Machine-learning estimates for possibly hypothetical materials (not first-principles results)

Formula; Symmetry; Case; Method; Result
Ni3 Y4 Zn1; P63/mmc, hexagonal; neutral vacancy on the Ni sublattice, μ_Ni at the Ni-rich limit; ML-r²SCAN; formation enthalpy 0.70 eV
Ti11O18; P4/nbm; -; ML-HSE06; clamped-ion dielectric permittivity ε(∞) 6.25